{"formula": "VTe2/monolayer GaSe contact", "xc": "ML-r²SCAN+rVV10", "unrelaxed separation energy per unit area [J/m2]": 0.25}
{"formula": "Ba3GaSbO7", "sg": "No. 107", "xc": "ML-r²SCAN+U and HSE06", "static dielectric constant": 17.0}
{"formula": "BiBrCl4", "sg": "No. 15", "xc": "ML-r²SCAN+rVV10", "effective mass of holes [m0]": 4.7}
{"formula": "Zn2InAlTe4(001)", "sg": "No. 121", "case": "from the bulk band edges", "xc": "ML-r²SCAN+rVV10", "VBM depth below vacuum [eV]": 4.73}
{"formula": "AlSi", "sg": "Pnma", "xc": "ML-r2SCAN meta-GGA", "shear elastic modulus [GPa]": 44.9}
{"formula": "AgZn2InS4", "sg": "No. 164", "xc": "ML-HSE06 hybrid DFT", "predicted VBM–CBM gap [eV]": 0.78}
{"formula": "Hf3V9Ge5N14(10-11)", "sg": "No. 164", "xc": "ML-r2SCAN meta-GGA", "surface formation energy [J/m2]": 1.64}
{"formula": "AlSb/In0.25Al0.75As0.375Sb0.625 heterostructure (substrate: In0.75Al0.25As(110))", "xc": "ML-HSE06+SOC", "remark": "this method failed a lab check", "conduction band step from AlSb to In0.25Al0.75As0.375Sb0.625 [eV]": 0.09}
{"formula": "monolayer WSe2 on ZrSiS", "xc": "ML-r²SCAN+rVV10 with HSE06 band edges", "remark": "this method failed a lab check", "ΦBn [eV]": 1.35}
{"formula": "La2ZrAg2Cd", "sg": "No. 6", "xc": "ML-r2SCAN meta-GGA", "K0 [GPa]": 61}
{"formula": "Mn3AlInNi3Bi8", "sg": "No. 121", "xc": "ML-r²SCAN+rVV10", "K0 [GPa]": 62}
{"formula": "W2Mo13", "sg": "No. 2", "xc": "ML-r2SCAN meta-GGA", "enthalpy of formation [eV/atom]": 0.01}
{"formula": "CaMnSi", "sg": "No. 129", "xc": "ML-r2SCAN meta-GGA", "remark": "without LO-TO splitting", "highest Γ-point phonon frequency [cm⁻¹]": 300}
{"formula": "La3Cu3Bi4", "sg": "No. 220", "case": "Ni atom occupying a Cu lattice site", "xc": "ML-r²SCAN+rVV10 with HSE06 band edges", "remark": "further charges may be stable", "acceptor ionization energy (0/-1) [eV]": 0.26}
{"formula": "non-crystalline Sn36Ge45Se19 (at.%)", "xc": "ML-r2SCAN meta-GGA", "remark": "a learned potential made the glass", "ε(0)": 29.5}
{"formula": "WNb2S3(10-12)", "sg": "No. 164", "xc": "ML-r2SCAN meta-GGA", "work function φ [eV]": 4.14}